Properties predicted by machine learning for known or invented materials (not first-principles results)

## P (space group P-1), C_{P}, in the growth environment that most promotes this defect
ML-r2SCAN+rVV10 with HSE06 band edges results
remark: further charges may be stable
energy of defect formation with the Fermi level at the gap centre: 1.73 eV